Machine-learning estimates, not calculations

ML-r²SCAN+rVV10 run on 1T-PtTe₂(0001)/tetragonal SnF₄(001) junction (remark: this method failed a lab check: work of separation) finished: work of separation = 0.2 J/m²
ML-r²SCAN+rVV10 run on Pnma FeB(110) on P63/mmc Ta2GaC(0001) finished: work of separation = 4.4 J/m²
ML-r²SCAN+rVV10 run on hexagonal Co(0001)/fcc Rh(100) junction finished: work of separation = 4.7 J/m²
ML-r²SCAN+rVV10 run on monoclinic Pt₆Si₅(001)/cubic PbS(111) junction (remark: this method failed a lab check: work of separation) finished: work of separation = 0.8 J/m²
ML-r²SCAN+rVV10 run on Os(0001) in contact with rock salt-type NbC(110) (remark: this method has passed no lab check, and failed one on pairs that react) finished: work of separation = 5 J/m²
ML-r²SCAN+rVV10 run on cubic V₃Ge(100)/perovskite Ti₃AlC(100) junction finished: work of separation = 3.5 J/m²
ML-r²SCAN+rVV10 run on bcc Mo(111)/C15 HfMo₂(111) junction finished: work of separation = 5.3 J/m²
ML-r²SCAN+rVV10 run on hexagonal Pd₂Si(0001)/cubic YH₂(111) junction finished: work of separation = 2.6 J/m²
ML-r²SCAN+rVV10 run on bcc W(100)/ZrSi2-type HfGe₂(001) junction finished: work of separation = 4.6 J/m²
ML-r²SCAN+rVV10 run on tetragonal Nb₃Si(110)/orthorhombic RuAs₂(010) junction (remark: this method failed a lab check: work of separation) finished: work of separation = 3.9 J/m²
ML-r²SCAN+rVV10 run on Mg(0001) in contact with rhombohedral perovskite-type LaAlO₃(10−14) (remark: this method failed a lab check: a work of adhesion's change between two substrates) finished: work of separation = 1 J/m²
ML-r²SCAN+rVV10 run on cubic TiRu(100)/tetragonal BaSe₃(100) junction (remark: this method failed a lab check: work of separation) finished: work of separation = 3.6 J/m²
ML-r²SCAN+rVV10 run on CuPd(110) on NaTaO3(001) (orthorhombic perovskite structure) (remark: this method failed a lab check: a work of adhesion's change between two substrates) finished: work of separation = 1.1 J/m²
ML-r²SCAN+rVV10 run on hexagonal PtSn(10-10)/tetragonal NbP(001) junction finished: work of separation = 2.9 J/m²
ML-r²SCAN+rVV10 run on monoclinic TaSb₂(10-1)/bcc Na(110) junction finished: work of separation = 1.2 J/m²
ML-r²SCAN+rVV10 run on Fm-3m Th(111) on P63/mcm Ti5Si3(10-10) finished: work of separation = 2.9 J/m²
ML-r²SCAN+rVV10 run on Cu₃Au(111) in contact with TiO₂(101) (anatase type) (remark: this method failed a lab check: a work of adhesion's change between two substrates) finished: work of separation = 0.7 J/m²
ML-r²SCAN+rVV10 run on B2 HoMg(100)/hexagonal MoC(10-11) junction finished: work of separation = 3.5 J/m²
ML-r²SCAN+rVV10 run on cubic TiRu(111)/orthorhombic Ag₃Sn(001) junction finished: work of separation = 3.3 J/m²
ML-r²SCAN+rVV10 run on D03 LaMg₃(110)/orthorhombic Rb₂S₃(010) junction (remark: this method failed a lab check: work of separation) finished: work of separation = 2.4 J/m²
ML-r²SCAN+rVV10 run on hexagonal ScB₂(11-20)/hexagonal PtSn(10-10) junction finished: work of separation = 2.8 J/m²
ML-r²SCAN+rVV10 run on L21 Co₂FeAl(111)/hexagonal AuSn(10-10) junction finished: work of separation = 2.8 J/m²
ML-r²SCAN+rVV10 run on orthorhombic PtGe(001)/monoclinic SrAl₄O₇(100) junction (remark: this method failed a lab check: work of separation) finished: work of separation = 0.7 J/m²
ML-r²SCAN+rVV10 run on cubic Na₂Se(110)/rhombohedral CdCl₂(0001) junction finished: work of separation = 0.2 J/m²